Estimates for ideal, clean interfaces

Formula  Functional  Remark  Work of separation [J/m²]
cubic LiGa(100)/cubic TiPtGe(100) junction  ML-estimated r2SCAN+rVV10  this method failed a lab check: work of separation  2.53
cubic AlAs(110)/monoclinic Gd3BiO3(100) junction  ML-estimated r2SCAN+rVV10  -  1.38